Formula & Symmetry & Functional & Result \\
\hline
ErMgSn & I4/mmm, #139 & ML-r2SCAN & plasma frequency ω$_{p}$ 3.2 eV \\
Sc$_{3}$SiSbMo$_{2}$C$_{2}$ & R$\bar{3}$m, #166 & ML-r2SCAN & plasma frequency ω$_{p}$ 3.0 eV \\
DyYP & P2/m & ML-r2SCAN & plasma frequency ω$_{p}$ 2.1 eV \\
V2Pd13 & P-1 & ML-r2SCAN & plasma frequency ω$_{p}$ 2.9 eV \\
TiNb2FeCo5Ag & P4mm & ML-r2SCAN & plasma frequency ω$_{p}$ 2.7 eV \\
CaNi$_{6}$Ga$_{4}$ & P$\bar{6}$m2, #187 & ML-r2SCAN & plasma frequency ω$_{p}$ 3.5 eV \\
MgSc$_{4}$Ti$_{4}$O$_{2}$ & C2/c, #15 & ML-r2SCAN & plasma frequency ω$_{p}$ 1.5 eV \\
Ti$_{2}$Co$_{2}$Mg & Cmmm, #65 & ML-r2SCAN & plasma frequency ω$_{p}$ 3.2 eV \\
Mg$_{4}$AuGe & P4$_{2}$/mnm, #136 & ML-r2SCAN & plasma frequency ω$_{p}$ 4.7 eV \\
Zr5Sb4 & I4/m & ML-r2SCAN & plasma energy ħω_p (r2SCAN) 2.6 eV \\
NbCrNi6 & Pmm2 & ML-r2SCAN & plasma frequency ω$_{p}$ 2.4 eV \\
AlHf$_{4}$N$_{3}$ & P$\bar{6}$m2, #187 & ML-r2SCAN & plasma frequency ω$_{p}$ 2.9 eV \\